Machine-learning estimates, not calculations

CuPd(110) on top of Nb2O5(111) | ML-estimated r2SCAN+rVV10 (remark: this method failed a lab check: a work of adhesion's change between two substrates) | work of separation 1.09 J/m²
W(110) [Im-3m] on top of cubic Na2S(110) | ML-estimated r2SCAN+rVV10 (remark: this method failed a lab check: work of separation) | work of separation 1.22 J/m²
hexagonal Nb3Se4(10-10) on top of orthorhombic VB(010) | ML-estimated r2SCAN+rVV10 | work of separation 2.42 J/m²
orthorhombic FeAl6(100) on top of cubic YbHg(110) | ML-estimated r2SCAN+rVV10 | work of separation 2.15 J/m²
P63/mmc La(0001) on C2/c Y2SiO5(20-1) | ML-estimated r2SCAN+rVV10 (remark: this method failed a lab check: work of separation) | work of separation 1.43 J/m²
Au(001) on RuB2(210) (ruthenium diboride structure) | ML-estimated r2SCAN+rVV10 (remark: this method has passed no lab check, and failed one on pairs that react) | work of separation 2.74 J/m²
hexagonal Ru(0001) on top of cubic NaCl(110) | ML-estimated r2SCAN+rVV10 (remark: this method failed a lab check: work of separation) | work of separation 0.71 J/m²
orthorhombic YGe(111) on top of tetragonal Gd2BiO2(001) | ML-estimated r2SCAN+rVV10 | work of separation 1.97 J/m²
tetragonal CuAu(101) on top of cubic SrHg(100) | ML-estimated r2SCAN+rVV10 | work of separation 2.19 J/m²
orthorhombic Sr3As4(110) on top of tetragonal BaHfN2(001) | ML-estimated r2SCAN+rVV10 | work of separation 0.89 J/m²
Fm-3m TiC(100) on Pna21 ZnSiN2(100) | ML-estimated r2SCAN+rVV10 (remark: this method failed a lab check: work of separation) | work of separation 1.64 J/m²
cubic AlSb(111)B on top of rhombohedral NiTiO3(0001) | ML-estimated r2SCAN+rVV10 | work of separation 1.82 J/m²
hexagonal Hf5Si3(10-10) on top of tetragonal Pt2Si(112) | ML-estimated r2SCAN+rVV10 | work of separation 4.1 J/m²
hexagonal Pd2Ge(10-10) on top of orthorhombic P(010) | ML-estimated r2SCAN+rVV10 (remark: this method failed a lab check: work of separation) | work of separation 1.33 J/m²
cubic Cu(111) on top of tetragonal Cu2CdGeTe4(001) | ML-estimated r2SCAN+rVV10 (remark: this method failed a lab check: work of separation) | work of separation 1.34 J/m²
cubic LaCd(100) on top of cubic SrS(100) | ML-estimated r2SCAN+rVV10 (remark: this method failed a lab check: work of separation) | work of separation 0.78 J/m²
hexagonal TaB2(0001) on top of tetragonal Co2B(110) | ML-estimated r2SCAN+rVV10 | work of separation 5.45 J/m²
F-43m NiMnSb(100) on F-43m CdSe(110) | ML-estimated r2SCAN+rVV10 (remark: this method failed a lab check: work of separation) | work of separation 1.33 J/m²
cubic Cr(110) on top of tetragonal Nb5Ge3(110) | ML-estimated r2SCAN+rVV10 | work of separation 3.96 J/m²
P63/mmc PtSb(10-10) on F-43m AlP(100) | ML-estimated r2SCAN+rVV10 (remark: this method failed a lab check: work of separation) | work of separation 1.53 J/m²
hexagonal TaB2(0001) on top of orthorhombic Cu3Sn(001) | ML-estimated r2SCAN+rVV10 | work of separation 3.7 J/m²
orthorhombic PtGe(001) on top of cubic FeCo(110) | ML-estimated r2SCAN+rVV10 | work of separation 2.88 J/m²
P63/mmc Lu(10-11) on F-43m ZnTe(110) | ML-estimated r2SCAN+rVV10 (remark: this method failed a lab check: work of separation) | work of separation 1.91 J/m²
cubic Mg3NF3(100) on top of cubic SrF2(110) | ML-estimated r2SCAN+rVV10 | work of separation 0.89 J/m²
Im-3m W(100) on P4/mbm V3B2(100) | ML-estimated r2SCAN+rVV10 | work of separation 6.78 J/m²
hexagonal Mg(0001) on top of trigonal SrSb2O6(10-12) | ML-estimated r2SCAN+rVV10 (remark: this method failed a lab check: work of separation) | work of separation 2.22 J/m²
P6422 TaSi2(0001) on P-31m Ta2N(10-10) | ML-estimated r2SCAN+rVV10 | work of separation 4.25 J/m²
Pm-3m FeCo(110) on Fm-3m CaF2(110) | ML-estimated r2SCAN+rVV10 (remark: this method failed a lab check: work of separation) | work of separation 0.85 J/m²
cubic V3Ge(100) on top of cubic Ba3SnO(100) | ML-estimated r2SCAN+rVV10 | work of separation 1.77 J/m²
orthorhombic Y4C5(010) on top of hexagonal Co(10-11) | ML-estimated r2SCAN+rVV10 | work of separation 3.27 J/m²
cubic AuZn(100) on top of cubic RbHgF3(110) | ML-estimated r2SCAN+rVV10 (remark: this method failed a lab check: work of separation) | work of separation 2.15 J/m²
hexagonal Pt2Si3(10-10) on top of orthorhombic ZrPtGe(100) | ML-estimated r2SCAN+rVV10 | work of separation 3.52 J/m²